Machine-learning estimates, not calculations

Formula & Space group & Case & Method & Remark & Result \\
\hline
β-Si3N4 & - & Ga at a site normally held by Si and the As_Si substitutional defect on neighbouring sites & ML-estimated HSE06 & shallow levels aren't counted & E(0/-2) − E_VBM 4.07 eV \\
rock-salt MgO & - & nearest-neighbour pair of Hf occupying one Mg site and the Te-on-O substitution & ML-predicted HSE06 & - & complex binding energy for total charge 0 0.66 eV \\
monoclinic ZrO2 & - & Si_Zr-Zr_i complex & ML-predicted HSE06 & shallow levels aren't counted & location of ε(+2/0) above the valence band edge 4.2 eV \\
silicon & - & interstitial C next to Cr at an interstitial site & estimated HSE06 & - & reaction energy gain for C_i(-1) + Cr_i(+1) → C_i–Cr_i(0) 2.08 eV \\
zinc-blende InP & - & complex of B replacing an In atom and an extra, interstitial N atom & ML-estimated HSE06 & - & binding energy with pair and constituents neutral 0.73 eV \\
HfZrO4 & Pc & nearest-neighbour pair of Sr substituting for Hf and Be occupying one Zr site, an ordered alloy & surrogate HSE06 & - & binding energy of the complex formed via Be_Zr(0) + Sr_Hf(0) → Be_Zr–Sr_Hf(0) 2.11 eV \\
theta-Al2O3 & - & Mg_Al substitution beside Fe at an Al site & surrogate HSE06 & - & binding energy of the complex formed via Fe_Al(+1) + Mg_Al(-1) → Fe_Al–Mg_Al(0) 0.72 eV \\
3C-SiC & - & C_Si substitution next to interstitial Fe & ML-estimated HSE06 & - & binding energy evaluated at the valence band's top 1.91 eV \\
zinc-blende GaAs & - & Se_As-Si_Ga pair & surrogate HSE06 & - & binding energy, neutral complex from neutral partners -0.1 eV \\
SiGe, ordered as zinc blende (the real alloy is random) & - & P occupying one Ge site as a nearest neighbour of a single Ga atom replacing Ge & estimated HSE06 & - & binding energy (positive if they attract) (between neutral defects) 1.44 eV \\
hexagonal La2O3 & - & Ga_La-V_O pair & ML-estimated HSE06 & shallow levels aren't counted & depth of the -2/-3 level below the CBM 0.39 eV \\
β-Ga2O3 & - & C on Ga's site next to Ca on Ga's site & ML-predicted HSE06 & - & binding energy of the pair in charge state +2 1.15 eV \\
fluorite CaF2 & - & Ga at a F site next to Sn on the Ca site & estimated HSE06 & - & binding energy (positive if they attract) (Ga_F(-1) + Sn_Ca(-1) → Ga_F–Sn_Ca(-2)) 1.33 eV \\
zinc-blende BAs & - & Si on As's site next to Ta on B's site & ML-estimated HSE06 & shallow levels aren't counted & ε(+1/0) − E_V 1.23 eV \\
2H-WSe2 & - & substitutional Cd on the W site and P on the Se sublattice on neighbouring sites & ML-HSE06 & shallow levels aren't counted & transition level for -2/-3 relative to the VBM 1.36 eV \\
hafnon (HfSiO4) & - & Cl on O's site next to Ga on Si's site & surrogate HSE06 & shallow levels aren't counted & thermodynamic +1/0 level above the valence band 0.78 eV \\